crystal  symmetry  case  method  remark  result
La2PtGa  Amm2  -  ML-r2SCAN meta-GGA  -  modulus of elasticity in shear 14 GPa
melt-quenched amorphous Sb₂₁Ge₁₄Te₆₁Se₄  -  -  ML-r2SCAN meta-GGA  a learned potential made the glass  static dielectric constant ε0 37
SrCaP₂O₇  P1̄  -  ML-r2SCAN meta-GGA  -  ion-clamped dielectric constant 2.7
Ti₃MoN₅  Cm  -  ML-r2SCAN meta-GGA  -  K0 264 GPa
melt-quenched amorphous Al₀.₅₉Si₀.₃₇Y₀.₀₄O₀.₉₆₉N₀.₄₇₇  -  -  ML-r2SCAN+rVV10  a learned potential made the glass  mass density 3.1 g cm⁻³
melt-quenched amorphous As₂₇Se₁₅S₅₈  -  -  ML-HSE06 hybrid DFT  a learned potential made the glass  estimated Eg (without band tails) 2.6 eV
double perovskite La₂MgTiO₆  -  temperature: 300 K  ML-r2SCAN+U  -  isotopically pure κph 4 W/(m·K)
YScTe2Se2  P42212  temperature: 300  ML-r2SCAN meta-GGA  -  isotopically pure average lattice thermal conductivity at 300 K (r2SCAN, BTE) 1.0 W/(m·K)
Au  P6₃/mmc  Au hopping between interstitial positions, path: the easiest  ML-r2SCAN on a learned potential's paths  -  diffusion barrier 0.2 eV
1L HfSe₂ contacted by ZrSiS  -  -  ML-r2SCAN+rVV10 with HSE06 band edges  this method failed a lab check  electron injection barrier 0.3 eV
ZnMnIn₄S₈  Cm  -  ML-r2SCANh  without LO-TO splitting  ω_max(Γ) 363 1/cm
melt-quenched amorphous 59B₂O₃–41Nb₂O₅ (mol%)  -  -  ML-r2SCAN with HSE06's shift  a learned potential made the glass; this method failed a lab check  estimated Tauc gap energy ET 4.5 eV
cubic RbCl (100)/monoclinic Ga₂O₃ (100)  -  -  ML-r2SCAN+rVV10  this method failed a lab check  separation work 0.3 J/m2
Zr₈B  P6₃mc  -  ML-r2SCAN meta-GGA  -  ΔEf -0.1 eV/atom
amorphous N0.6Ga0.4O2.1 on InGaAs2  -  -  ML-r2SCAN with hybrid band edges  a learned potential made the glass; this method failed a lab check  conduction-band offset ΔEc (barrier for electrons) 2.9 eV
Ca₂TiS₄  Pbam  interstitial H atom  ML-HSE06 hybrid DFT  further charges may be stable  (0/+1) thermodynamic transition level above the valence band edge 1.4 eV
NiZrWN4  P4122  -  ML-r2SCAN meta-GGA  -  effective mass of holes 1.6 m0
Sr₂ZnHg₈Bi₃  P3̄m1  -  ML-r2SCAN+rVV10  -  modulus of elasticity in shear 9 GPa
amorphous Al63Hf26Au11 oxide  -  -  ML-r2SCAN+rVV10  a learned potential made the glass  formation energy per atom (E_form) -3.2 eV/atom
rhombohedral Sb (0001)/tetragonal RbN₃ (100) Schottky contact  -  -  ML-r2SCAN+rVV10 with HSE06 band edges  this method failed a lab check  electron injection barrier 3.3 eV
a-SiO₂/a-HfO₂ (oxide layer: 75% Y + 25% Lu)  -  -  ML-r2SCAN meta-GGA  a learned potential made the glass; this method failed a lab check; the HfO2 is largely crystalline  change in threshold voltage -0.35 V
Li₂CdGeS₄  Pmn2₁  -  ML-r2SCAN meta-GGA  -  electron effective mass m* 0.4 m0
film of Ni (001) on MoSi-terminated Mo₃Si (001)  -  -  ML-r2SCAN+rVV10  this method failed a lab check  ideal work of separation (W_sep) 4.5 J/m2
Ge(110)  I4̄3m  from the bulk band edges  ML-r2SCAN meta-GGA  -  ionisation energy 4.9 eV
MgMnO₃ ilmenite(101̄1)  -  from the bulk band edges  ML-HSE06 hybrid DFT  -  ionisation energy 8.4 eV
Sr₂AsF  Fd3̄m  Pr substitutional on Sr  ML-r2SCAN with HSE06 band edges  further charges may be stable; 4f levels left out  (0/+1) thermodynamic transition level above the valence band edge 1.6 eV
TaVLu₃(011̄8)  R3c  -  ML-r2SCAN meta-GGA  -  surface formation energy 1.4 J/m2
ZrRu on ZnTe (001)  -  -  ML-r2SCAN meta-GGA  -  interfacial energy 0.8 J/m2
Fm-3m ZrO2(110) on I4mm Pb2ZrTiO6(110) [perovskite (100)]  -  -  ML-r2SCAN+rVV10  this method failed a lab check  separation work 2.4 J/m2
Y₃Fe₂Al₃O₁₂(310)  Ia3̄d  from the bulk band edges  ML-r2SCAN meta-GGA  -  ionisation energy 6.5 eV
PtSi₃/amorphous ZrO₂ stack  -  -  ML-r2SCAN meta-GGA  a learned potential made the glass; this method failed a lab check  Φm,eff 3.9 eV
LuTaO₄  P2/c  N substitutional on O  ML-HSE06 hybrid DFT  further charges may be stable  (-1/0) thermodynamic transition level above the valence band edge 1.9 eV